Machine-learning estimates for materials that may not exist (not first-principles results):

ML-r²SCAN+rVV10 predicts that PtSiSeS2 (C2/m) (calculated at 300 K) has a wave-like tunneling share of κ_L in percent of 0.2. ML-r²SCAN+rVV10 gives CsAgCeCl6 (Imm2) an E(VB) − E(VB−1) of 0.073 eV. ML-r2SCAN gives Ba11Mg6Si2Ni13 (P63/mcm) a lowest unscreened intraband plasma energy over electric-field directions of 1.32 eV. ML-r2SCAN predicts that Y2Te2S (Cmcm) (calculated at 300 K) has a median phonon mean free path for heat conduction of 9.9 nm. ML-r²SCAN+U gives MgSc2NbO6 (P1) a theoretical minimum κ_L of 1.82 W m-1 K-1. ML-r2SCAN gives CoAu2Zn (Fm-3m) a dip reflectance of 54.7 %. ML-r²SCAN+rVV10 gives TeBr (C2/m) a phonon free energy at 1000 K of -549 meV per atom. ML-r²SCAN+rVV10 shifted to the HSE06 gap gives Cs2LiScCl6 (P-3m1) a Δn(λ → ∞) of 0.0077. ML-r²SCAN with HSE06's shift predicts that amorphous Ta20.3Y5.9Zr3.6Si2.9O56.5N10.8 (remark: a learned potential made the glass; this method failed a lab check) has an index of refraction at 633 nm of 2.171. ML-r2SCAN predicts that Ta2FePtSb2 (I-42d) has a Poisson's ratio ν of 0.308. ML-r2SCAN gives La4CoCu3 (P4/mmm) a volume-specific absorption cross-section σ_abs/V of a small sphere in H₂O (700–1350 nm) of 7.27 μm²/μm³. ML-r²SCAN shifted to the HSE06 gap predicts that Ca2InIrO5 (Cmc21) has a V-number of 16.3. ML-HSE06 predicts that the (010) surface of Sr4Sn3O10 (Cmce) (from the bulk band edges) has a conduction band minimum below the vacuum level of 1.28 eV. ML-r²SCAN+U gives Ni5V6TeO24 (R3) an energy separation to the next valence band of the same spin of 0.018 eV. ML-r²SCAN+rVV10 predicts that the cubic Nb3Ge (111)/cubic BaF2 (111) interface has an interface dipole potential step ΔV of 1.51 eV. ML-r²SCAN+rVV10 gives NaF2 (Pbcn) (calculated at 300 K) an isochoric heat capacity per unit volume of 2.83 MJ/(m³ K). ML-r²SCAN+rVV10 predicts that KInGe2Se3S2 (P1) (calculated at 300 K) has a median group speed of heat-conducting phonon modes of 1.58 km/s. ML-r2SCAN predicts that BaCu9Al4 (I4/mcm) has a saturation magnetisation μ_0M_s of 0.031 T. ML-r²SCAN+U gives Cu5Mn7O16 (C2/m) a Poisson's ratio ν of 0.344. ML-r2SCAN predicts that TaCuFe (Imma) has a calculated density of 12.4 g/cm^3. ML-r2SCAN predicts that Al12O17 (Cm) has a P-wave velocity V_P of 9.51 km/s. ML-r²SCAN+U predicts that Li2Pa2TiCuO9 (R3c) has a maximum integrated spin magnetization within an atomic sphere of 0.74 μ_B. ML-r2SCAN gives YAg2O4 (I41/a) a m_e* along c of 2.60 m0. ML-r2SCAN gives RbNd2HTe3 (Immm) an E(VB) − E(VB−1) of 0.148 eV. ML-r2SCAN gives AlCr3Ge2 (P63/mmc) a lowest plasmon energy of 18.0 eV. ML-r²SCAN+rVV10 with HSE06 band edges predicts that the orthorhombic Ba2ZnAs2 (010)/trigonal ThCu2P2 (10-11) heterojunction has a CBO (film − the substrate) of 0.46 eV. ML-r2SCAN gives MgSn2Ga4 (I4/mmm) a lowest plasma frequency ω_p of 6.26 eV. ML-HSE06 gives P_Sn in Ba2Sn3O8 (C2/m) (remark: further charges may be stable) a (1+/0) CTL below the CBM of 0.12 eV. ML-r²SCAN+rVV10 gives In4MgSb5 (Immm) a real part of the dielectric constant at a wavelength of 633 nm of -0.2. ML-r2SCAN predicts that LaSbO4 (lanthanum orthoantimonate) (P-1) has an atomic volume of 14.4 Å³/atom. ML-r2SCAN gives Rh3Ni2Cu (P4/mmm) (remark: probably metallic, and in good metals electrons carry most of the heat) a theoretical minimum κ_L of 1.22 W m-1 K-1. ML-r2SCAN predicts that TaMo2Si6 (C222) has a volume-specific absorption cross-section σ_abs/V of a small sphere in H₂O (400–700 nm) of 6.00 μm²/μm³.